# Surrogate-model predictions for known or invented materials (not simulated directly)

With ML-r2SCAN meta-GGA, we obtain for TiPt8 on GaP(110) an interface energy of 0.10 J/m².
Calculations on Pnma MgB$_4$(101) covered by Fm$\bar{3}$m PbS(110) with ML-r2SCAN+rVV10 with HSE06 band edges yield a valence offset (film less substrate) of -1.02 eV.
Calculations on a Tl$_3$Ti/amorphous SiO$_2$ gate stack with ML-r2SCAN meta-GGA (remark: a learned potential made the glass; this method failed a lab check) yield an effective work function of 3.78 eV.
Calculations on Fm$\bar{3}$m Cu(111) on R3c BiAlO$_3$(11$\bar{2}$0) with ML-r2SCAN+rVV10 with HSE06 band edges (remark: this method failed a lab check) yield an electron barrier of 0.97 eV.
Calculations on O incorporated on the Te sublattice (O$_{Te}$) in Be$_4$PoSe$_2$Te$_2$Zn [R3m] with ML-HSE06 hybrid DFT (remark: further charges may be stable) yield a transition level above valence band (0/-1) of 1.50 eV.
Calculations on the GeNi$_6$Pd$_3$Si$_2$(01$\bar{1}$5) surface [R$\bar{3}$m] with ML-r2SCAN meta-GGA yield a surface energy of 1.75 J/m2.
Calculations on Ir$_6$NbZr [P4/mmm] with ML-r2SCAN meta-GGA yield a bulk modulus of 316 GPa.
With ML-r2SCAN+rVV10, we obtain for Tl2SeBr2Cl4 [I4/m] a hole mass of 1.72 m_e.
With ML-r2SCAN+rVV10, we obtain for Ag3TaS4 [Pmn21] an energy of formation of -0.50 eV/atom.
Calculations on P$\bar{3}$m1 La$_2$O$_3$(0001) covered by Pbcn Rh$_2$O$_3$(100) with ML-r2SCAN+rVV10 with HSE06 band edges yield a valence offset (film less substrate) of 1.03 eV.
Calculations on Sr incorporated on the Zn sublattice (Sr$_{Zn}$) in GaN$_4$PZn$_2$ [I$\bar{4}$] with ML-HSE06 hybrid DFT (remark: further charges may be stable) yield a transition level above valence band (+1/0) of 0.35 eV.
Calculations on Br$_3$KO$_8$ [P$\bar{4}$] with ML-r2SCAN meta-GGA yield a hole mass of 8.5 m_e.
With ML-r2SCAN+rVV10, we obtain for Br$_5$ClCs$_2$Nb [P3$_1$] an estimated band gap of 0.46 eV.
With an ML model of the study of adsorption in HSE06+D4 (starting from r2SCAN's structures), we obtain for the Al$_2$Mg$_3$O$_6$V(131) surface [C2/m] an adsorption energy of O by HSE06+D4 of -1.31 eV.
Calculations on amorphous Si–Al–Ga–O (19.2 at.% Si, 13.7 at.% Al, 3.3 at.% Ga and 63.8 at.% O) with ML-r2SCAN with HSE06's shift (remark: a learned potential made the glass; this method failed a lab check) yield an estimated Tauc gap of 5.66 eV.
Calculations on the KTa$_x$Sb$_{1-x}$O$_3$ (x = 0.5)/CaSnO$_3$ interface, pseudomorphic on SrTiO$_3$(001) with an ML model of a dielectric-dependent hybrid + SOC (remark: this method failed a lab check) yield an electron barrier from the first layer into the second of -0.40 eV.
Calculations on La$_6$Te$_{13}$TmY$_3$ [Imma] with ML-HSE06 hybrid DFT (remark: 4f levels left out) yield an estimated band gap of 0.00 eV.
Calculations on amorphous HfGeS (atomic ratio Hf:Ge:S = 11:40:49) with ML-r2SCAN meta-GGA (remark: a learned potential made the glass) yield a static dielectric constant of 18.5.
With an ML model of a dielectric-dependent hybrid + SOC, we obtain for the PbSnO$_3$/Sr$_{0.5}$Pb$_{0.5}$Zr$_{0.75}$Ti$_{0.25}$O$_3$ interface, pseudomorphic on LaYO$_3$(001) (remark: this method failed a lab check) a hole barrier from the first layer into the second of -0.14 eV.
With ML-r2SCAN meta-GGA, we obtain for Au$_3$Pd$_2$ [C2/c] an energy of formation of -0.08 eV/atom.
With ML-r2SCAN+U and HSE06, we obtain for NiO$_{16}$P$_4$Sn$_3$ [Pm] a static permittivity of 8.9.
With ML-r2SCAN meta-GGA, we obtain for B$_6$Mn$_3$Pt$_{20}$ [Pcca] a mean linear thermal expansion at 300 K of 9.1 ppm/K.
With ML-r2SCAN+rVV10, we obtain for the CaCu$_4$S$_3$(001) surface [Cmcm] (from the bulk band edges) an ionization energy of 4.18 eV.
With ML-r2SCAN meta-GGA, we obtain for the NbAl$_3$/CdTe(110) metal-semiconductor junction an interface energy of 1.35 J/m².
With ML-r2SCAN+rVV10, we obtain for C$_{10}$H$_{10}$F$_2$LiAs$_2$ [Pbca] a hole mass of 5.7 m_e.
With ML-r2SCAN meta-GGA, we obtain for the Ga$_2$Pt$_2$YZn(01$\bar{1}$1) surface [P$\bar{3}$m1] an adsorption energy of H by r2SCAN of -0.31 eV.
Calculations on the In$_5$Ir$_3$Rh$_3$Ta(10$\bar{1}$4) surface [R$\bar{3}$c] with ML-r2SCAN meta-GGA yield a work function of 4.44 eV.
With ML-r2SCAN+rVV10, we obtain for amorphous Nb45Fe35Y11Si9 oxide (remark: a learned potential made the glass) a Young's modulus of 81 GPa.
Calculations on the (010) surface of Hf5Al2Ge5Pt3 [Pmc21] with ML-r2SCAN meta-GGA yield a surface energy of 1.54 J/m2.
Calculations on the Al(110)–monolayer WSSe (S side down) interface with ML-r2SCAN+rVV10 with HSE06 band edges (remark: this method failed a lab check) yield an electron barrier of 0.31 eV.
With an ML model of the study of adsorption in HSE06 (starting from r2SCAN's structures), we obtain for the BaO$_6$Sb$_2$(10$\bar{1}$1) surface [P$\bar{3}$1m] an adsorption energy of O by HSE06 of 3.20 eV.
With ML-r2SCAN+U, we obtain for CaCr4(AsO4)4 [P1] a shear modulus of 50 GPa.